However they are worded, all statements below give machine-learned estimates of the named method's results, not calculations or measurements. Some random noise has been added.

When a Sn–Fe defect pair (SnGe–FeGe) in diamond-cubic Ge is treated with ML-HSE06, the binding energy of the complex (positive = bound) for neutral defects is -0.01 eV.
The complex binding energy for neutral pair from neutral constituents (isolated defects minus complex) for the Zr_Si–Ta_i complex in zinc blende Si0.5Ge0.5 (No. 216, an ordered alloy), according to ML-HSE06, is about 1.2 eV.
Property: interstitial binding energy (relative to the existing neutral cluster and a distant neutral interstitial, positive if bound); system: the defect in silicon made by adding an extra Ag atom between lattice sites to a complex of one vacancy and two In on adjoining lattice sites; ML-HSE06 value: 2.8 eV.
Q: What is the ML-HSE06 interstitial trapping energy (energy before capture minus energy after, neutral charge states throughout) for the complex formed when Nb at an interstitial site joins a vacancy decorated with four Ga on adjacent substitutional sites in diamond cubic Si (Fd-3m)? A: about 2.14 eV.
For reference, the ML-HSE06 binding energy of the added interstitial for a vacancy decorated with two Bi on adjacent substitutional sites in α-germanium after capturing C at an interstitial site (remark: all defects neutral) is 2.60 eV.
The ML-HSE06 functional places the interstitial trapping energy (energy before capture minus energy after, neutral charge states throughout) for Si containing interstitial Nb attached to the vacancy-dopant cluster NV at 3.2 eV.
For a vacancy whose nearest neighbours include one Te and one As in α-germanium (remark: all defects neutral), we find the ML-HSE06 total binding energy to be 4.0 eV.
ML-HSE06 | a pair made of a monovacancy and bromine at a substitutional site in silicon-I | pair binding energy for neutral pair from neutral constituents (positive if bound) | 3.05 eV
For a fluorine–niobium defect pair (F_i–Nb_Si) in zinc-blende GeSi (F-43m, alloy with ordered site occupancy), ML-HSE06 gives the pair binding energy for neutral defects (positive means attraction) as 2.3 eV.
We consider the complex formed when interstitial S joins a monovacancy with one N substituted in its first shell in diamond cubic silicon (remark: all defects neutral), for which the ML-HSE06 interstitial-to-cluster binding energy is about 6.02 eV.
Our ML-HSE06 estimate of the E_bind (neutral defects, positive means attraction) for a Br-for-Si substitution next to a C-for-Ge substitution in zinc-blende SiGe (long-range-ordered alloy) is 1.65 eV.
ML-HSE06 | the vacancy-dopant cluster Zn2P2V in diamond-cubic Ge (Fd-3m) | total complex binding energy (summed formation energies of the neutral constituents minus that of the neutral cluster) | 4.9 eV
In this work, the interstitial detachment energy (cost of moving the added interstitial far from the cluster, all species neutral) for the defect in α-germanium made by adding the H interstitial to the Sn2V cluster at the ML-HSE06 level is 1.96 eV.
Estimated interstitial detachment energy (cost of moving the added interstitial far from the cluster, all species neutral) for Cu at an interstitial site attached to a complex of one vacancy and one P on adjoining lattice sites in diamond-cubic germanium (ML-HSE06): 4.1 eV.
The entry for a monovacancy with three Te substituted in its first shell in diamond cubic elemental silicon (Fd-3m) records the ML-HSE06 total complex binding energy (summed formation energies of the neutral constituents minus that of the neutral cluster) as about 8.5 eV.
If ML-HSE06 is used for interstitial Cr added to a complex of one vacancy and two Mg on adjoining lattice sites in diamond-cubic germanium (remark: all defects neutral), the resulting stepwise interstitial binding energy is about 1.5 eV.
